ML estimates for possibly hypothetical materials.

With ML-r2SCAN, we obtain for RaSr2O3 [P-3m1] (remark: without LO-TO splitting) a highest-frequency Γ mode without LO–TO splitting of 423 cm⁻¹.
With ML-r2SCAN+rVV10, we obtain for monoclinic Ag2 Cd1 Se2 Sn1 Te2 [C2, no. 5] (remark: without LO-TO splitting) a highest-frequency Γ mode without LO–TO splitting of 216 cm⁻¹.
With ML-r2SCAN+rVV10, we obtain for orthorhombic Mn1 Rb2 Te2 [Ibam, no. 72] (remark: without LO-TO splitting) a highest-frequency Γ mode without LO–TO splitting of 196 cm⁻¹.
Calculations on trigonal Ag6 Bi2 La1 O12 Y3 [P-3m1, no. 164] with ML-r2SCAN (remark: without LO-TO splitting) yield a highest-frequency Γ mode without LO–TO splitting of 624 cm⁻¹.